Surrogate-model predictions

estimated r2SCAN+rVV10 predicts that Cmcm YGe3(001) on P21/m In6S7(101) (remark: this method failed a lab check: work of separation) has a work of separation W_sep of 0.9 J/m^2.

estimated r2SCAN+rVV10 predicts that the cubic TiC(100)/trigonal Ni2In3(01-11) interface has a work of separation W_sep of 2.4 J/m^2.

estimated r2SCAN+rVV10 gives TaN-terminated TaN(0001) (ε-TaN structure) with a Ce(001) overlayer (remark: this method has passed no lab check, and failed one on pairs that react) a work of separation W_sep of 4 J/m^2.

estimated r2SCAN+rVV10 gives the monoclinic HfTe3(001)/cubic ThGe(100) interface a work of separation W_sep of 1 J/m^2.

estimated r2SCAN+rVV10 gives Pm-3n Mo3Ge(110) on P4/mbm KAlF4(001) (remark: this method failed a lab check: work of separation) a work of separation W_sep of 0.3 J/m^2.

estimated r2SCAN+rVV10 predicts that the rhombohedral CuRhO2(10-14)/cubic InSb(110) interface has a work of separation W_sep of 1.7 J/m^2.

estimated r2SCAN+rVV10 predicts that BaF2(111) (fluorite structure) with a RuAl(110) overlayer (remark: this method failed a lab check: a work of adhesion's change between two substrates) has a work of separation W_sep of 0.6 J/m^2.

estimated r2SCAN+rVV10 predicts that the hexagonal LaZn5(10-10)/hexagonal Mo2GaC(0001) interface has a work of separation W_sep of 3.8 J/m^2.

estimated r2SCAN+rVV10 gives the cubic Cu(110)/tetragonal SrMoO4(112) interface (remark: this method failed a lab check: work of separation) a work of separation W_sep of 0.9 J/m^2.

estimated r2SCAN+rVV10 gives I-42d MgSiAs2(110) on Fm-3m Rb2O(111) a work of separation W_sep of 0.4 J/m^2.

estimated r2SCAN+rVV10 predicts that the cubic LiGa(110)/tetragonal TiAlN2(001) [rock salt (100)] interface has a work of separation W_sep of 1.5 J/m^2.

estimated r2SCAN+rVV10 predicts that the tetragonal Pd4Se(110)/tetragonal Ti5Te4(110) interface has a work of separation W_sep of 2.2 J/m^2.

estimated r2SCAN+rVV10 gives Bi2O3(−101) (bismite structure) with an In(101) overlayer (remark: this method failed a lab check: a work of adhesion's change between two substrates) a work of separation W_sep of 0.6 J/m^2.

estimated r2SCAN+rVV10 gives the tetragonal Mo2N(001)/tetragonal PbF4(001) interface (remark: this method failed a lab check: work of separation) a work of separation W_sep of 5.4 J/m^2.

estimated r2SCAN+rVV10 gives the cubic CdSe(100)/tetragonal ZrSiO4(110) interface a work of separation W_sep of 0.4 J/m^2.

estimated r2SCAN+rVV10 predicts that Au(001) on WO2(111) (tugarinovite structure) (remark: this method has passed no lab check, and failed one on pairs that react) has a work of separation W_sep of 1.6 J/m^2.